Calculated results with some random noise added

We ran approximate HSE on C on Si's site next to interstitial O in 4H-SiC (P63mc) (remark: C_Si–O_i(+1) can rearrange into a lower defect; C_Si–O_i can rearrange into a lower defect) and found that its binding energy ((C_Si–O_i)^{+} formed from C_Si^{0} + O_i^{+}, positive means attraction) is 1.56 eV.